Estimates, from a fitted model

ML-estimated room-temperature thermal conductivity [W/(cm K)]:
BiLaO3, 0.0142
Sc7S3, 0.051
AlS, 0.116
AgSb3Se5, 0.0062
Ag0.995Rb0.995Te, 0.0103
Li2MnBr6Cl6, 0.0089
SmSbO4 (samarium orthoantimonate), 0.052
Ga5O12Yb3, 0.059
Eu3Ga5O15Zn3, 0.062
Sb6Ag3Ge5 (I-43m), 0.0146
Bi2DyO7ReSr6, 0.0103
SmAgP, 0.0164
Lu0.01KYb0.99Te2O8, 0.0334
TbCd2Bi2 (P-3m1), 0.082
Sr2ZrSnO6, 0.0409
AuI19Pb2Pt3, 0.0051
GeNb4Te4 (No. 55), 0.0125
GeSb2Zn, 0.074
Sm2Zr1.84Ti0.16O7, 0.0166
AgBaSe3Tb, 0.0095
Se3SnY, 0.0102
Cu0.45Ag0.1P0.4InTe2, 0.0126
Co0.02Sr0.98HBr, 0.0161
Gd2Be3Si3P8, 0.056